# Properties predicted by machine learning (not simulated directly)

ML-r²SCAN with HSE06 band edges run on NbNi3 in contact with β-Ga2O3 (001) (remark: this method failed a lab check) finished: electron barrier = 0.36 eV
ML-r²SCAN with HSE06 band edges run on TaPt3 in contact with ZnSe (001) (remark: this method failed a lab check) finished: electron barrier = 1.35 eV
ML-r²SCAN with HSE06 band edges run on Ti2Cu3 in contact with 4H-SiC (0001) (remark: this method failed a lab check) finished: electron barrier = 1.22 eV
ML-r²SCAN with HSE06 band edges run on ScSn2 in contact with AlN (000-1) (remark: this method failed a lab check) finished: electron barrier = 1.99 eV
ML-r²SCAN with HSE06 band edges run on Cr3Ge in contact with 4H-SiC (000-1) (remark: this method failed a lab check) finished: electron barrier = 1.41 eV
ML-r²SCAN with HSE06 band edges run on HfPt3 on AlN(10-10) (remark: this method failed a lab check) finished: electron barrier = 2.96 eV
ML-r²SCAN with HSE06 band edges run on ZrGa2 in contact with ZnSe (001) (remark: this method failed a lab check) finished: electron barrier = 0.93 eV
ML-r²SCAN with HSE06 band edges run on Nb3Sb in contact with CdZnTe2 (001) (remark: this method failed a lab check) finished: electron barrier = 0.84 eV